Crystal	Space group	System	Method	Remark	Result
P-3m1 Pr2O2Se(0001) on P21/c Pb2O3(10-1)	-	-	ML-r2SCAN+rVV10 with HSE06 band edges	4f levels left out	valence-band offset (Pr2O2Se minus Pb2O3) 1.10 eV
BCl3	C2/m	(11-1) surface	ML-r2SCAN+rVV10	-	surface energy 0.09 J/m2
glassy Sb45Se36Si19	-	-	an ML model of a learned potential	-	ρ 4.66 g/cm3
BaSc2Si3O10	P21/m	Zr on Sc's site	ML-HSE06	further charges may be stable	(+/0) CTL above the VBM 5.57 eV
glassy Al5Nb10Se30Si55	-	-	ML-r2SCAN+rVV10	a learned potential made the glass	elastic modulus (E) 63 GPa
Hf2Ga3 on In2AsP(001)	-	-	ML-r2SCAN with HSE06 band edges	this method failed a lab check	n-type SBH -0.03 eV
YIrSe3	Pnma	-	ML-r2SCAN+rVV10	-	formation enthalpy -1.23 eV per atom
glassy Si0.9B0.1OxNy (N/(N+O) = 0.07)	-	-	ML-r2SCAN+rVV10	a learned potential made the glass	ρ 2.22 g/cm3
CoIn7Si8O28	No. 1	-	ML-r2SCAN	-	rigidity modulus 64 GPa
glassy Zr0.82Ge0.18O2	-	-	ML-r2SCAN	a learned potential made the glass	ε_s 20.4
TlCo gate electrode on a-ZrO2	-	-	ML-r2SCAN	a learned potential made the glass; this method failed a lab check	effective work function (EWF) 4.02 eV
HgTa2O6	Pmn21	at 300 K	ML-r2SCAN	-	κ_L (isotopically pure) 2.68 W m⁻¹ K⁻¹